About these data: all values are estimated by a machine-learned model of the named method and are neither calculated nor measured. Some random noise has been added.

ML-predicted HSE predicts the binding energy of the added interstitial for the dopant-decorated vacancy Be2V in elemental silicon after capturing a single N interstitial (remark: all defects neutral) to be 4.3 eV.
ML-predicted HSE | the Ti interstitial attached to a vacancy decorated with two Zn on adjacent substitutional sites in Ge (remark: all defects neutral) | interstitial trapping energy | 2.47 eV
The ML-predicted HSE functional places the binding energy Eb for neutral defects (positive means attraction) for Ga on Ge's site next to interstitial Mn in diamond-cubic Ge (Fd-3m) at 1.1 eV.
For the pairing energy (neutral pair from neutral constituents, positive means attraction) for Bi incorporated on the Si sublattice complexed with Se incorporated on the Si sublattice in zinc blende SiGe (F4̄3m, #216, ordered alloy structure), the ML-predicted HSE value is 0.2 eV.
At the ML-predicted HSE level, the binding energy of the complex (energy released on pairing) for neutral defects for the Sr$_\text{Si}$-Zr$_\text{Si}$ associate in zinc-blende Si$_{0.5}$Ge$_{0.5}$ (modeled as an ordered alloy) is 1.25 eV.
We report the ML-predicted HSE binding energy (positive if they attract) (between neutral defects) for a substitutional Al atom next to a substitutional Se atom (Al_Ge–Se_Ge) in α-Ge as about 1.5 eV.
